Machine-learning estimates, not calculations

[ML-r2SCAN+rVV10] LaRu2 (100) with a SrGa4 (112) overlayer: work of separation (WoS) = 2.43 J m-2
[ML-r2SCAN+rVV10] CaZn2As2 (0001) with a Ge4As2Te7 (0001) overlayer: work of separation (WoS) = 0.54 J m-2
[ML-r2SCAN+rVV10] InN (0001)A with a MgB2 (10-10) overlayer (remark: this method failed a lab check: work of separation): work of separation (WoS) = 3.17 J m-2
[ML-r2SCAN+rVV10] Mg (10-10) with a Pd7Se4 (010) overlayer: work of separation (WoS) = 2.76 J m-2
[ML-r2SCAN+rVV10] Pm-3m LaCd(110) on C2/c Ta2O5(100) (remark: this method failed a lab check: work of separation): work of separation (WoS) = 1.44 J m-2
[ML-r2SCAN+rVV10] Lu (10-11) with a TiRu (100) overlayer: work of separation (WoS) = 4.77 J m-2
[ML-r2SCAN+rVV10] CuBSe2 (110) with a SrO (100) overlayer: work of separation (WoS) = 0.35 J m-2
[ML-r2SCAN+rVV10] R-3m Ti8C5(01-15) on P6/mmm MgB2(10-10): work of separation (WoS) = 5.03 J m-2
[ML-r2SCAN+rVV10] Fm-3m PtSn2(111) on P63/mcm Zr5Si3(0001): work of separation (WoS) = 2.95 J m-2
[ML-r2SCAN+rVV10] Al3Sc (111) deposited on GaPO4 (01−12) (berlinite type) (remark: this method failed a lab check: a work of adhesion's change between two substrates): interfacial cleavage energy = 1.47 J m-2
[ML-r2SCAN+rVV10] PbSe (100) with an YGe3 (010) overlayer (remark: this method failed a lab check: work of separation): work of separation (WoS) = 1.39 J m-2
[ML-r2SCAN+rVV10] Sb2Te3 (0001) with a VNi3 (112) overlayer (remark: this method failed a lab check: work of separation): work of separation (WoS) = 1.79 J m-2
[ML-r2SCAN+rVV10] FeP2 (001) with a ScPt3 (110) overlayer (remark: this method failed a lab check: work of separation): work of separation (WoS) = 3.55 J m-2
[ML-r2SCAN+rVV10] R-3c Cr2O3(0001) on Fm-3m PbS(111): work of separation (WoS) = 1.05 J m-2
[ML-r2SCAN+rVV10] TiB (101) with a body-centered cubic W (110) overlayer: work of separation (WoS) = 4.9 J m-2
[ML-r2SCAN+rVV10] R-3m NaLuS2(10-14) on P-43m Cu3NbS4(100): work of separation (WoS) = 0.93 J m-2
[ML-r2SCAN+rVV10] MoSi2 (110) with a Ta2B (101) overlayer: work of separation (WoS) = 4.28 J m-2
[ML-r2SCAN+rVV10] TaO2 (100) with a Hf (10-11) overlayer: work of separation (WoS) = 2.83 J m-2
[ML-r2SCAN+rVV10] Pm-3m NbRh3(100) on P42/mnm MgF2(101) (remark: this method failed a lab check: work of separation): work of separation (WoS) = 0.81 J m-2
[ML-r2SCAN+rVV10] Ti3O (0001) with a HfB2 (10-11) overlayer: work of separation (WoS) = 4.54 J m-2
[ML-r2SCAN+rVV10] Os (0001) deposited on Si3N4 (0001) (β-silicon nitride structure) (remark: this method failed its lab check): interfacial cleavage energy = 2.86 J m-2
[ML-r2SCAN+rVV10] Pm-3m Sc3InN(100) on Pm-3n V3Si(100): work of separation (WoS) = 3.89 J m-2
[ML-r2SCAN+rVV10] Pm-3m SmRh(111) on Pm-3m FeNi3(111): work of separation (WoS) = 3.46 J m-2
[ML-r2SCAN+rVV10] NbB (001) with a Li (111) overlayer: work of separation (WoS) = 2.42 J m-2
[ML-r2SCAN+rVV10] Fm-3m HfB12(110) on Pm-3m YPt3(110): work of separation (WoS) = 5.21 J m-2
[ML-r2SCAN+rVV10] P6222 TaGe2(10-11) on P6/mmm LaZn5(10-10): work of separation (WoS) = 2.67 J m-2
[ML-r2SCAN+rVV10] BaO2 (001) with a Sn (100) overlayer (remark: this method failed a lab check: work of separation): work of separation (WoS) = 0.47 J m-2
[ML-r2SCAN+rVV10] Ca3AsN (110) with an YB2 (10-10) overlayer (remark: this method failed a lab check: work of separation): work of separation (WoS) = 2.26 J m-2
[ML-r2SCAN+rVV10] AlInP2 (100) [zincblende (110)] with a KI (110) overlayer: work of separation (WoS) = 0.35 J m-2
[ML-r2SCAN+rVV10] Nb (110) with a Hf3Si2 (110) overlayer: work of separation (WoS) = 4.18 J m-2
[ML-r2SCAN+rVV10] SrIn2P2 (0001) with an As2Te3 (001) overlayer: work of separation (WoS) = 0.99 J m-2
[ML-r2SCAN+rVV10] P63/mmc PtSn(10-10) on Fm-3m LaS(100): work of separation (WoS) = 1.57 J m-2